crystal, symmetry, theory, birefringence at 589 nm
AgCuMgSiO4, "I-4, no. 82", ML-r2SCAN+rVV10 shifted to the HSE06 gap, 0.058
Li2SrZn2Se4, "C2/m, no. 12", ML-r2SCAN+rVV10 shifted to the HSE06 gap, 0.057
KNi(SCN)3, P21/c, ML-r2SCAN shifted to the HSE06 gap, 0.40
MgNi2Pb6F18, "R3m, no. 160", ML-r2SCAN+U shifted to the HSE06 gap, 0.0077
NiLa3Cr3TiO12, "P1, no. 1", ML-r2SCAN+U shifted to the HSE06 gap, 0.036
C11H17NO2, P21, ML-r2SCAN+rVV10 shifted to the HSE06 gap, 0.108
LaFeNbO6, "Cmm2, no. 35", ML-r2SCAN+U shifted to the HSE06 gap, 0.43
Rb2GeSe3O12, "R-3m, no. 166", ML-r2SCAN shifted to the HSE06 gap, 0.031
Zr2Ge2Te3Se3O2, Cm, ML-r2SCAN+rVV10 shifted to the HSE06 gap, 0.90
HfTiO4, "P-62m, no. 189", ML-r2SCAN+U, 0.137
Cs2Rh2S9, "R3, no. 146", ML-r2SCAN+rVV10 shifted to the HSE06 gap, 0.44
RbMgCl3, "P63/mmc, no. 194", ML-r2SCAN+rVV10 shifted to the HSE06 gap, 0.0053